Estimates for ideal, clean interfaces

crystal, functional, remark, interfacial work of separation [J/m2]
Bi₂Te₃(0001)/Bi₂Te₂Se(0001) junction, ML-estimated r²SCAN+rVV10, -, 0.3
Pm-3m PrB6(111) on Pm-3n V3Ge(111), ML-estimated r²SCAN+rVV10, -, 3.21
Pm-3m RbAu(110) on F-43m InP(100), ML-estimated r²SCAN+rVV10, -, 1.3
YSi(111)/Ni₃C(101̄4) junction, ML-estimated r²SCAN+rVV10, -, 3.68
ThCl₄(001)/BaHCl(001) junction, ML-estimated r²SCAN+rVV10, -, 0.3
ferroelectric orthorhombic HfO₂(110)/Sr₃BiN(110) junction, ML-estimated r²SCAN+rVV10, -, 1.5
YGe₃(001)/Ti(0001) junction, ML-estimated r²SCAN+rVV10, -, 3.36
BaTiF₆(112̄0)/SrMg₂N₂(0001) junction, ML-estimated r²SCAN+rVV10, -, 0.68
P4/mmm TiAl(001) on R-3m RbNdSe2(10-14), ML-estimated r²SCAN+rVV10, this method failed a lab check: work of separation, 1.51
ZnSiO₃(100)/Sr₂Si(100) junction, ML-estimated r²SCAN+rVV10, -, 2.47
Cmce Ba2PdF6(100) on Fm-3m BaO(100), ML-estimated r²SCAN+rVV10, -, 0.59
CoGa(110)/LaCuO₃(011̄2) junction, ML-estimated r²SCAN+rVV10, -, 3.07
Ti₂O(0001)/Ni₃Se₂(101̄1) junction, ML-estimated r²SCAN+rVV10, -, 3.48
Cu₃Sn(001)/Ba₂SnO₄(001) junction, ML-estimated r²SCAN+rVV10, this method failed a lab check: work of separation, 0.9
zircon-type YPO₄(100) covered by Ce(111), ML-estimated r²SCAN+rVV10, this method failed a lab check: a work of adhesion's change between two substrates, 1.27
CuSe₂(001)/Ti₂GaN(0001) junction, ML-estimated r²SCAN+rVV10, -, 4.22
P63/mcm Hf5Si3(10-11) on Ibam Ti6Ge5(011), ML-estimated r²SCAN+rVV10, -, 4.1
Ti-ended Mn5Si3-type Ti₅Si₃(101̄1) covered by Cu₃Au(111), ML-estimated r²SCAN+rVV10, "this method has passed no lab check, and failed one on pairs that react", 3.3
Ir(111)/CaHBr(001) junction, ML-estimated r²SCAN+rVV10, this method failed a lab check: work of separation, 0.36
NbAs(001)/TmIn₃(100) junction, ML-estimated r²SCAN+rVV10, -, 3.18
Nd(0001)/MgV₂O₆(001) junction, ML-estimated r²SCAN+rVV10, this method failed a lab check: work of separation, 2.11
HfSi(110)/TaN(101̄1) (P6̄2m) junction, ML-estimated r²SCAN+rVV10, -, 3.08
Pm-3m LaSn3(110) on Im-3m W(100), ML-estimated r²SCAN+rVV10, -, 3.3
Pm-3m TiRu(110) on P63/mmc BN(0001), ML-estimated r²SCAN+rVV10, this method failed a lab check: work of separation, 1.12
scheelite-type LiYF₄(112) covered by Zn(0001), ML-estimated r²SCAN+rVV10, this method failed a lab check: a work of adhesion's change between two substrates, 0.27
Fm-3m HfC(100) on Pm-3m LaPd3(110), ML-estimated r²SCAN+rVV10, -, 2.47
Pt(111)/Na₂HgO₂(110) junction, ML-estimated r²SCAN+rVV10, this method failed a lab check: work of separation, 1.28
Pm-3m MgAu(100) on I4/mcm Ta2B(001), ML-estimated r²SCAN+rVV10, -, 3.13
LaZn₅(112̄1)/Al(111) junction, ML-estimated r²SCAN+rVV10, -, 2.01
NiSi₂(111)/HfSe₂(0001) junction, ML-estimated r²SCAN+rVV10, this method failed a lab check: work of separation, 0.54
P6/mmm TaB2(10-12) on P6/mmm TiB2(10-12), ML-estimated r²SCAN+rVV10, -, 7.23
NbIr(110)/RbN₃(001) junction, ML-estimated r²SCAN+rVV10, this method failed a lab check: work of separation, 1.39